Machine-learning estimates, not calculations

We ran ML-estimated HSE06 on Cl substituting for O paired with a Cu interstitial defect (Cl<sub>O</sub>–Cu<sub>i</sub>) in α-alumina and found that its complex binding energy (Cl<sub>O</sub><sup>•</sup> + Cu<sub>i</sub>′ → (Cl<sub>O</sub>-Cu<sub>i</sub>)<sup>×</sup>, positive = bound) is 1.28 eV. When interstitial P (P<sub>i</sub>) diffusion in bixbyite yttrium oxide (Ia-3) (+1 charge state) is calculated with ML-predicted r²SCAN, the migration barrier is 1.51 eV.